Machine-learning estimates.

Calculations on CsSeScH2 (I4mm) with ML-r2SCAN meta-GGA yield an effective mass of holes of 0.7 m_e.
With ML-r2SCAN+rVV10, we obtain for PbSc2Se4 (Pnma) an effective mass of holes of 0.8 m_e.
With ML-r2SCAN meta-GGA, we obtain for Na3Zn2SbS6 (C2/m) an effective mass of holes of 1.3 m_e.
Calculations on GeIrO4 (P2/c) with ML-r2SCAN meta-GGA yield an effective mass of holes of 2.3 m_e.
With ML-r2SCAN meta-GGA, we obtain for GdY3S6 (P21/m) an effective mass of holes of 0.8 m_e.
With ML-r2SCAN meta-GGA, we obtain for HfO(SO4) (Pbca) an effective mass of holes of 4 m_e.
Calculations on LiCuF3 (P21/c) with ML-r2SCAN meta-GGA yield an effective mass of holes of 15 m_e.
Calculations on Sr2Mn5O11 (P-6) with ML-r2SCAN+U yield an effective mass of holes of 11 m_e.
Calculations on RbLaNdAgMo4O16 (P-1) with ML-r2SCAN meta-GGA yield an effective mass of holes of 13 m_e.
Calculations on Na3Li3Sn5I4Br12 (P1) with ML-r2SCAN+rVV10 yield an effective mass of holes of 0.6 m_e.
Calculations on K2CaUS4 (P2/m) with ML-r2SCAN+rVV10 yield an effective mass of holes of 2.8 m_e.
With ML-r2SCAN meta-GGA, we obtain for SrCr2SnS5 (Pnma) an effective mass of holes of 2.8 m_e.
Calculations on BeSiAsP (Cc) with ML-HSE06 with spin-orbit coupling where it matters, averaged at 300 K, over all directions yield a HSE06 mean hole effective mass mh* of 0.4 m_e.
Calculations on Ca2AuAs (R-3m) with ML-r2SCAN+rVV10 yield an effective mass of holes of 1.0 m_e.
Calculations on FeSbO2F (P21/c) with ML-r2SCAN+U yield an effective mass of holes of 13 m_e.
Calculations on Rb2Y3BO4N2 (Cc) with ML-r2SCAN meta-GGA yield an effective mass of holes of 5 m_e.